Approximate values from a learned model for known or invented materials

## orthorhombic silicon diselenide (110) on a monoclinic tantalum pentoxide (110) substrate
ML-r2SCAN+rVV10 with HSE06 band edges results
barrier height for holes going from SiSe2 to Ta2O5: 0.5 eV

## ScAs on AlAs(110)
ML-r²SCAN results
interface energy E_int: 1.0 J m-2

## O4 Pt1 Th1 (102) (space group P1, triclinic), from the bulk band edges
ML-r²SCAN results
E_vac − E_VBM: 5.8 eV

## ZrAlLiOx glass (Zr:Al:Li = 61:32:7)
ML-r²SCAN results
remark: a learned potential made the glass
static relative permittivity: 18

## C6H4Cl8N2P4 (space group P21/c)
ML-r2SCAN+rVV10 results
electron effective mass: 4 mₑ

## Nb2Pd8Pt (space group C2/m)
ML-r²SCAN results
plasma frequency: 2.9 eV

## AgSeO4 (space group P-1)
ML-r²SCAN results
electron effective mass: 4 mₑ

## rhombohedral RbTmO2(10-14) on top of tetragonal boron arsenate (100)
ML-r2SCAN+rVV10 results
remark: this method failed a lab check
work of separation: 0.6 J m-2